Machine-learning estimates for possibly hypothetical materials (not calculations)

formula; space group; system; functional; remark; result
GaN covered by a-NbO1.52N0.65; -; -; ML-r2SCAN with hybrid band edges; "a learned potential made the glass; this method failed a lab check"; electron injection barrier 0.2 eV
a-Hf0.36P0.1N0.54 (3.097 g/cm3); -; -; ML-r2SCAN+rVV10; a learned potential made the glass; energy of formation from the elements -1.5 eV/atom
Y2W3O12; Pbcn, No. 60; Zr incorporated on the Y sublattice; ML-r2SCAN with HSE06 band edges; further charges may be stable; (1+/0) donor level above the valence band 4.9 eV
La3Li4Al4; Immm; -; ML-r2SCAN meta-GGA; -; compression modulus 41 GPa
La2Er2In5Ge2Au5(101) slab; P1, No. 1; -; ML-r2SCAN meta-GGA; -; work function Φ 3.8 eV
Ge/AlP on GaAs(001); -; -; ML-HSE06+SOC; this method failed a lab check; band offset VBM(Ge) − VBM(AlP) 1.5 eV
InSi24Bi8; Cmm2, No. 35; -; ML-r2SCAN meta-GGA; -; compression modulus 42 GPa
La3In4Si2; C2/m, No. 12; -; ML-r2SCAN meta-GGA; -; compression modulus 64 GPa
SrCaAgSi3; Fmmm; -; ML-r2SCAN meta-GGA; -; rigidity modulus 48 GPa
Zn(0001) on RhSi(110) (FeSi structure); -; -; ML-r2SCAN+rVV10; this method failed a lab check; work of separation (WoS) 1.7 J m-2
Hf5Ge4; P63/mcm, No. 193; -; ML-r2SCAN meta-GGA; -; estimated electronic band gap 0.0 eV
Sr8Sn21S3; P63/mmc, No. 194; -; ML-PBEsol+SOC; -; bulk resistivity at room temperature 91 uOhm cm
LaGa5; P6/mmm; (10-12) surface; ML-DFT-LDA; -; surface energy σ 0.8 J m-2
Ni3Rh4; I4/mmm, No. 139; -; ML-r2SCAN meta-GGA; -; estimated electronic band gap 0.0 eV
P42/mnm TaO2(100) on Fm-3m Co(100); -; -; ML-r2SCAN+rVV10; this method failed a lab check; work of interfacial separation 1.9 J m-2
Ba3Mn deposited on a-SiO2; -; -; ML-r2SCAN meta-GGA; a learned potential made the glass; W_sep (unrelaxed) 2.8 J m-2
Rh(001) bonded to LaScO3(001); -; -; ML-r2SCAN+rVV10 with HSE06 band edges; -; Schottky barrier Φ_n 2.7 eV
BiOCl; P4/nmm; Sn on Bi's site; ML-r2SCAN+rVV10 with HSE06 band edges; further charges may be stable; (0/1−) acceptor level above the valence band 2.0 eV
Sc2Rh3As(01-12) slab; R-3m, No. 166; -; an ML model of the study of adsorption in HSE06+D4 (starting from r2SCAN's structures); -; E_ads(S) from HSE06+D4 -3.0 eV
BaGd2NiO5; Immm, No. 71; -; ML-HSE06 hybrid DFT; -; high-frequency relative permittivity 4.2
CsPtIr3O8; P63/mmc, No. 194; -; ML-r2SCAN+U; -; enthalpy of formation -0.9 eV/atom
amorphous W46P42Y12 oxide; -; -; ML-r2SCAN with HSE06's shift; "a learned potential made the glass; this method failed a lab check"; estimated E_g (Tauc) 4.2 eV
BaTiTeO6; P21/c, No. 14; -; ML-r2SCAN meta-GGA; -; static k value 14
OsO2 on AlP(001); -; -; ML-r2SCAN meta-GGA; -; interface energy -3.6 J m-2
Sn3Bi2; R-3m, No. 166; -; ML-r2SCAN+rVV10; -; enthalpy of formation 0.1 eV/atom
amorphous Sb72Ca28 oxide; -; -; ML-r2SCAN with HSE06's shift; "a learned potential made the glass; this method failed a lab check"; estimated E_g (Tauc) 3.3 eV
CsScO2; R-3m, No. 166; -; ML-r2SCAN meta-GGA; -; effective mass of electrons 0.6 m₀
PdCu12Au3; P4/mmm, No. 123; -; ML-r2SCAN meta-GGA; -; Drude plasma frequency 6.8 eV
AuScS2; P2/c, No. 13; 300 K; ML-r2SCAN+rVV10; -; κ_L (isotopically pure) 4 W/mK
Zn3TeS2(010) slab; Cc, No. 9; from the bulk band edges; ML-HSE06 hybrid DFT; -; ionization potential 6.1 eV
amorphous Au61Hf28Zr7Al4 oxide; -; -; ML-r2SCAN+rVV10; a learned potential made the glass; energy of formation from the elements -2.1 eV/atom
ordered ZnTe0.875S0.125; F-43m, No. 216; Zn diffusion via vacancies, ion charge: 2, path: the easiest; ML-HSE06 on a learned potential's paths; -; migration energy 1.1 eV